# Surrogate-model predictions for materials that may not exist (not calculations)

Task: estimate the ML-r²SCAN result for AgRh3In2Sb4 (space group Cm).
Answer: density of states at the Fermi energy including spin-orbit interaction 0.400 per eV per atom